Surrogate-model predictions for possibly hypothetical materials (not first-principles results):

When cubic Hf$_6$Co$_{16}$Sn$_7$ [#225] is calculated with ML-DFT-r2SCAN, the rigidity modulus is 83 GPa.
We ran ML-r2SCAN+rVV10 on monoclinic In$_2$SnS$_5$ [#8] and found that its E$_f$ is -0.6 eV per atom.
We ran ML-GW (G0W0 from r2SCAN) on RbHoO2 [R-3m] (remark: 4f levels left out) and found that its estimated energy band gap is 5.9 eV.
When a neutral vacancy on the calcium sublattice in tetragonal CaLaAu$_4$ [#119] (Ca-rich limit) is calculated with ML-DFT-r2SCAN, the formation energy E$_f$ is 2.9 eV.
When nitrogen replacing sulfur in monoclinic SiSeS [#12] is calculated with ML-r2SCAN+rVV10 with HSE06 band edges (remark: further charges may be stable), the (0/1-) CTL above the VBM is 1.2 eV.
When the (201) surface plane of tetragonal LuPt$_5$Si [#123] is calculated with ML-DFT-r2SCAN, the E$_{surf}$ is 1.9 J m-2.
We ran ML-DFT-r2SCAN on monoclinic Cs$_2$K$_4$Cu$_2$O$_5$ [#12] (evaluated at temperature T = 300 K) and found that its lattice contribution to thermal conductivity in the isotopically pure limit is 1.2 W/mK.
When the interface of PbSn$_{0.5}$Ti$_{0.5}$O$_3$ with PbZr$_{0.75}$Ti$_{0.25}$O$_3$, strained to YInO$_3$ (001) is calculated with an ML model of a dielectric-dependent hybrid with spin–orbit coupling (remark: this method failed a lab check), the band offset VBM(first layer) − VBM(second layer) is -0.1 eV.
When In0.0625Ga0.9375Sb/In0.75Al0.25As0.75P0.25 on InP(001) is calculated with ML-HSE06 with spin–orbit coupling (remark: this method failed a lab check), the band offset CBM(second layer) − CBM(first layer) is -0.5 eV.
When 1L-α-In$_2$Se$_3$ (octahedral In down)/1T-TaS$_2$ is calculated with ML-r2SCAN+rVV10 with HSE06 band edges (remark: this method failed a lab check), the n-type SBH is 0.0 eV.
When monoclinic Dy(H$_2$PO$_2$)$_3$ [#12] is calculated with ML-r2SCAN+rVV10 (remark: 4f levels left out), the estimated energy band gap is 5.8 eV.
We ran ML-DFT-r2SCAN on the (111) surface of Eu2Ge2O7 [Fd-3m] and found that its E$_{vac}$ − E$_{VBM}$ is 5.6 eV.
We ran ML-r2SCAN+rVV10 on orthorhombic YSCl [#62] (evaluated at temperature T = 300 K) and found that its lattice contribution to thermal conductivity in the isotopically pure limit is 3 W/mK.
When orthorhombic Zn$_4$HfN$_4$ [#62] is calculated with ML-r2SCANh, the static dielectric constant κ is 17.
When a TmIn$_3$(100) contact to hexagonal BN(0001) is calculated with ML-r2SCAN+rVV10 with HSE06 band edges (remark: this method failed a lab check; 4f levels left out), the n-type SBH is 1.7 eV.
When the interface of In$_{0.25}$Ga$_{0.75}$As$_{0.1875}$P$_{0.8125}$ with HgZnSe (Hg content 50%), strained to InP (001) is calculated with ML-HSE06 with spin–orbit coupling (remark: this method failed a lab check), the band offset CBM(second layer) − CBM(first layer) is -0.8 eV.